Rough figures, taken from calculations and perturbed at random.

The table lists the approximate DFT-r2SCAN upper bound for the barrier height of long-range 3-D migration for interstitial fluorine (F(i)) diffusion in β-Ga2O3 (C2/m, q = +1) (remark: The lowest form's or the saddle's largest moves, in the smaller cell and then in HSE06, add up to over 0.8 Å, so HSE06's value is less sure; At the highest saddle the closed shell isn't the lowest electronic state) as about 2.89 eV.
Evaluating the transition level ε(-/3-) measured from the VBM for a vacancy on the beryllium sublattice adjacent to a fluorine-for-oxygen substitution in wurtzite BeO (P6_3mc) with approximate DFT-HSE06 gives 8.96 eV.
In the case of a magnesium-for-hafnium substitution in HfZrO4 (Pc, ordered alloy phase) (remark: the host may rearrange around Mg_Hf(0)), the transition level ε(0/-) measured down from the CBM from approximate DFT-HSE06 is about 4.9 eV.
With the approximate DFT-r2SCAN functional, the migration barrier for 3D percolation for Ca migration by the vacancy mechanism in GaSb (F-43m, zinc-blende, on Ga's site, paired with a vacancy of Ga, charge -4) (remark: The guest and the vacancy have formal charges of one sign, so they may repel, and be kept together only by the definition) works out to 1.93 eV.
